These calculated values have been blurred a little, so none is exact

1. GaP (F-43m), N migration by the vacancy mechanism, zinc-blende, on P's site, paired with a vacancy of P, charge +1: approximate r2SCAN (remark: At the lowest form or the saddle a carrier is only weakly bound, and spreads over much of the supercell) migration barrier in all three dimensions 2.96 eV
2. bixbyite yttrium(III) oxide, vacancy-H pair (v_O–H_i): approximate HSE06 trap level E_t − E_v (-/2-) 6.06 eV
3. diamond-cubic germanium, B-H pair (B_Ge–H_i): approximate HSE06 binding energy (p-type limit, E_F = E_v, isolated defects minus complex) 1 eV
4. alpha-gallium(III) nitride, C-C pair (C_Ga–C_Ga): approximate HSE06 binding energy ((C_Ga–C_Ga) (q = 0) from C_Ga (q = +1) + C_Ga (q = +1) + 2 e⁻, isolated defects minus complex) 2.25 eV
5. Al2O3 (C2/m), Y migration by the vacancy mechanism, θ-phase, on Al's site, paired with a vacancy of Al, charge -3: approximate HSE06 E_m along [0 1 0] 3.3 eV
6. monoclinic zirconium oxide, Cr hopping between interstitial positions, 3+ charge state, unpaired electrons: 3: approximate HSE06 E_m along [1 0 1] 2.25 eV
7. diamond-cubic silicon, vacancy-mediated B diffusion on the Si sublattice, neutral charge state, unpaired electrons: 1: approximate HSE06 migration barrier in all three dimensions 2.39 eV
8. m-hafnium dioxide, Nb-S pair (Nb_Hf–S_O): approximate HSE06 (remark: Nb_Hf–S_O(+7) may not be converged; a level of Nb_Hf–S_O may be missing) trap level E_t − E_v (7+/5+) 0.38 eV
9. 4H-silicon carbide (P63mc), Cl-F pair (Cl_C–F_i): approximate HSE06 binding energy ((Cl_C–F_i) (q = -1) from Cl_C (q = 0) + F_i (q = -1), isolated defects minus complex) 1.13 eV
10. c-boron arsenide, Be-vacancy pair (Be_B–v_B): approximate HSE06 binding energy ((Be_B–v_B) (q = -1) from Be_B (q = -1) + v_B (q = 0), isolated defects minus complex) 0.13 eV
11. beta-gallia, F-Ti pair (F_O–Ti_Ga): approximate HSE06 binding energy ((F_O–Ti_Ga) (q = +2) from F_O (q = +1) + Ti_Ga (q = +1), isolated defects minus complex) -0.48 eV
12. zinc-blende ZnTe, vacancy-mediated P diffusion on the Te sublattice, 1+ charge state: approximate r2SCAN migration barrier in all three dimensions 2.14 eV
13. BN (F-43m), Cl migration by the interstitial mechanism, zinc-blende, charge -1: approximate r2SCAN (remark: The final single points moved r2SCAN's barrier by +0.13 eV, so it depends on the k-points, or on which electronic state a run finds; At the highest saddle the closed shell isn't the lowest electronic state; If the spin changes on the way, to 2 unpaired electrons, the barrier in r2SCAN in the smaller cell could be as low as 2.69 eV) migration barrier in all three dimensions 2.48 eV
14. hexagonal germanium oxide, vacancy-H pair (v_O–H_i): approximate HSE06 (remark: v_O–H_i(+3) may not be converged) binding energy (Fermi level at the host's own trapped hole's level, isolated defects minus complex) -0.71 eV
15. α-calcium fluoride, fluorine divacancy (v_F–v_F): approximate HSE06 trap level E_t − E_v (+/0) 7.51 eV
16. bixbyite indium sesquioxide (Ia-3), F-F pair (F_i–F_i): approximate HSE06 (remark: F_i–F_i(+1) can rearrange into a lower defect; F_i–F_i can rearrange into a lower defect; F_i(+1) can rearrange into a lower defect; F_i can rearrange into a lower defect) binding energy (Fermi level at the host's own trapped hole's level, isolated defects minus complex) 0.03 eV
17. orthorhombic yttrium trifluoride, Ge hopping between interstitial positions, 4+ charge state: approximate r2SCAN E_m along [0 1 0] 2.2 eV
18. cubic diamond (carbon), Be-S pair (Be_C–S_C): approximate HSE06 trap depth E_c − E_t (0/-) 0.2 eV
19. zircon-type hafnium orthosilicate, Al hopping between interstitial positions, 3+ charge state: approximate HSE06 E_m along [0 0 1] 0.79 eV
20. zirconium orthosilicate (ZrSiO4) (I41/amd), P-vacancy pair (P_Si–v_Zr): approximate HSE06 (remark: P_Si–v_Zr can rearrange into a lower defect) binding energy ((P_Si–v_Zr) (q = -1) from P_Si (q = +1) + v_Zr (q = -2), isolated defects minus complex) 0.62 eV
21. hexagonal lanthanum(III) oxide, Hf hopping between interstitial positions, 4+ charge state: approximate HSE06 migration energy in the (0 0 1) plane 1.34 eV
22. IGZO (InGaZnO4) (P2/m), Sn-W pair (Sn_Ga–W_In), modeled as an ordered alloy: approximate HSE06 (remark: Sn_Ga–W_In(+4) can rearrange into a lower defect; Sn_Ga–W_In(+4) may not be converged; Sn_Ga–W_In(+3) can rearrange into a lower defect) trap level E_t − E_v (4+/3+) 2.13 eV
23. rhombohedral lanthanum aluminum oxide, vacancy-mediated F diffusion on the O sublattice, 3+ charge state: approximate r2SCAN (remark: The guest and the vacancy have formal charges of one sign, so they may repel, and be kept together only by the definition) migration barrier in all three dimensions 1.1 eV
24. zinc-blende aluminum arsenide, Ga hopping between interstitial positions, 1+ charge state: approximate HSE06 migration barrier in all three dimensions 1.56 eV
25. zinc-blende InP (F-43m), Cd on In's site next to Cd on In's site: approximate HSE06 (remark: the host may rearrange around Cd_In–Cd_In(+1)) binding energy ((Cd_In–Cd_In) (q = +1) from Cd_In (q = -1) + Cd_In (q = -1) + 3 h⁺, isolated defects minus complex) -0.15 eV
26. anatase TiO2 (I41/amd), Al on Ti's site next to N on O's site: approximate HSE06 (remark: the host may rearrange around Al_Ti–N_O(0)) binding energy (neutral pair from neutral constituents, isolated defects minus complex) 1.02 eV
27. zinc-blende CdTe (F-43m), Na on Cd's site next to P on Te's site: approximate HSE06 (remark: the host may rearrange around Na_Cd–P_Te(0); a lower state of Na_Cd–P_Te(0) may be missing) trap level E_t − E_v (0/-) 0.77 eV
28. quartz (silicon dioxide) (P3221), C-H pair (C_O–H_i): approximate HSE06 binding energy (neutral pair from neutral constituents, isolated defects minus complex) 4.99 eV
29. 2H-aluminum nitride, O-Si pair (O_N–Si_Al): approximate HSE06 trap level E_t − E_v (0/-) 5.78 eV
30. zinc-blende ZnS, F hopping between interstitial positions, 1- charge state: approximate r2SCAN migration barrier in all three dimensions 1.11 eV